Neural-network predictions for materials that may not exist (not calculations).

double perovskite La₂MgPtO₆, N(O)
functional: ML-DD-RSH-CAM
remark: further charges may be stable
(0/+) charge transition level above the VBM: 1.64 eV

triclinic C₃₂H₂₈F₆Ag₈O₄Ru (P1̄), V(F)
functional: ML-HSE06
remark: further charges may be stable
(0/+) charge transition level above the VBM: 0.55 eV

monoclinic LuTaO₄ (lutetium tantalate) (P2/c), W(Ta)
functional: ML-HSE06
remark: further charges may be stable
(0/+) charge transition level above the VBM: 3.77 eV

Rb2(OH)Br (P21/m), O vacancy
functional: ML-DD-RSH-CAM
remark: further charges may be stable
(0/+) charge transition level above the VBM: 4.12 eV